Properties predicted by machine learning for real and hypothetical materials

Q: What does ML-r²SCAN with HSE06 band edges give for ZrZn<sub>2</sub>/AlGaN<sub>2</sub>(000-1) (remark: this method failed a lab check)?
A: The barrier height Φ<sub>Bn</sub> is 1.84 eV.

Task: estimate the ML-r²SCAN with HSE06's shift result for amorphous Zr<sub>0.49</sub>Sr<sub>0.38</sub>Ti<sub>0.13</sub>O<sub>1.62</sub> (remark: a learned potential made the glass; this method failed a lab check).
Answer: estimated Tauc gap 4.78 eV

Task: estimate the ML-DFT (r2SCAN) result for Au<sub>2</sub>CSe in Pc.
Answer: ρ(300 K) 28.9 μΩ-cm

Q: What does ML-DFT (r2SCAN) give for Ti3Pd2Zn3 in Immm?
A: The heat of formation is -0.38 eV per atom.

Task: estimate the ML-r²SCAN+rVV10 result for bilayer InOCl (remark: this method failed a lab check).
Answer: separation energy per unit area 0.211 J/m^2

Q: What does ML-DFT (r2SCAN) give for amorphous B<sub>9</sub>Ni<sub>85</sub>Si<sub>6</sub> (remark: a learned potential made the glass)?
A: The volumetric mass density is 8.50 g/cm³.

Q: What does ML-r²SCAN, quasi-harmonic to first order give for MnGeSi2N5 in P21/m?
A: The mean linear thermal expansion coefficient at 300 K from r2SCAN is 4.7 ppm/K.

Q: What does an ML model of a dielectric-dependent hybrid + spin-orbit coupling give for PbSn0.5Ti0.5O3/NaNbO3 on LaScO3(001) (remark: this method failed a lab check)?
A: The VBO (PbSn<sub>0.5</sub>Ti<sub>0.5</sub>O<sub>3</sub> relative to NaNbO<sub>3</sub>) is 0.53 eV.

Q: What does ML-PBEsol + spin-orbit coupling give for As<sub>3</sub>Sn<sub>4</sub> in R-3m?
A: The ρ(300 K) is 20.6 μΩ-cm.

Q: What does ML-r²SCAN+rVV10 give for bilayer NbTe<sub>4</sub>Br (remark: this method failed a lab check)?
A: The separation energy per unit area is 0.293 J/m^2.

Task: estimate the ML-DFT (PBEsol) result for a Ba<sub>5</sub>Ge<sub>2</sub>Pt(411) slab in I4/mcm.
Answer: electron work function 2.30 eV

Q: What does ML-hybrid DFT (HSE06) give for an As<sub>6</sub>BaO<sub>24</sub>Ti<sub>4</sub>(0001) slab in R-3 (from the bulk band edges)?
A: The E<sub>vac</sub> − E<sub>VBM</sub> is 8.99 eV.

Task: estimate the ML-r²SCAN+rVV10 result for CsLaSnTe<sub>3</sub> in P2<sub>1</sub>/m.
Answer: estimated band gap 1.15 eV

Q: What does ML-r²SCAN on a learned potential's paths give for Y vacancy hopping in C<sub>3</sub>SbY<sub>2</sub> in P-1 (path: the easiest)?
A: The migration energy is 1.54 eV.

Q: What does an ML model of a dielectric-dependent hybrid + spin-orbit coupling give for the β-Al<sub>0.75</sub>Ga<sub>1.25</sub>O<sub>3</sub>/β-AlGaO<sub>3</sub> heterojunction, strained to β-Al<sub>1.25</sub>In<sub>0.5</sub>Ga<sub>0.25</sub>O<sub>3</sub> (−201) (remark: this method failed a lab check)?
A: The CBO (β-AlGaO<sub>3</sub> relative to β-Al<sub>0.75</sub>Ga<sub>1.25</sub>O<sub>3</sub>) is 0.25 eV.

Task: estimate the ML-DFT (r2SCAN) result for Sc3AlW in C2/m.
Answer: estimated band gap 0.00 eV

Task: estimate the ML-DFT (r2SCAN) result for C<sub>3</sub>Pd<sub>2</sub>Ta<sub>4</sub> in P-3m1 (remark: without LO-TO splitting).
Answer: top zone-centre optical mode 690 cm^-1

Q: What does ML-hybrid DFT (HSE06) give for Ba<sub>3</sub>F<sub>10</sub>Nb in Cmcm?
A: The clamped-ion dielectric permittivity ε(∞) is 2.42.

Task: estimate the ML-r²SCAN+rVV10 with HSE06 band edges result for Fm-3m YB12(100) on C2/c PrNbO4(22-1) (remark: this method failed a lab check; 4f levels left out).
Answer: barrier height Φ<sub>Bn</sub> 1.18 eV

Q: What does ML-DFT (r2SCAN) give for AgAlGe<sub>2</sub>O<sub>6</sub> in P2<sub>1</sub>/c?
A: The effective mass of a hole (m*<sub>h</sub>) is 8.7 mₑ.

Task: estimate the ML-DFT (r2SCAN) result for amorphous Zr<sub>0.6</sub>La<sub>0.3</sub>Hf<sub>0.06</sub>Nb<sub>0.04</sub>O<sub>1.87</sub> (remark: a learned potential made the glass).
Answer: zero-frequency dielectric constant 24.2

Q: What does ML-r²SCAN, quasi-harmonic to first order give for B<sub>2</sub>HfU in R-3m?
A: The mean linear thermal expansion coefficient at 300 K from r2SCAN is 6.2 ppm/K.

Task: estimate the ML-r²SCAN with HSE06 band edges result for S-site Cl (Cl<sub>S</sub>) in Cu<sub>2</sub>In<sub>2</sub>S<sub>3</sub>Te in C2 (in the growth that favours it most) (remark: further charges may be stable).
Answer: defect formation energy at mid-gap 0.48 eV

Q: What does ML-r²SCAN+rVV10 with HSE06 band edges give for the Ti<sub>5</sub>Si<sub>3</sub>(10-10) (P6<sub>3</sub>/mcm)/K<sub>2</sub>PtBr<sub>4</sub>(100) (P4/mmm) interface (remark: this method failed a lab check)?
A: The barrier height Φ<sub>Bn</sub> is 0.51 eV.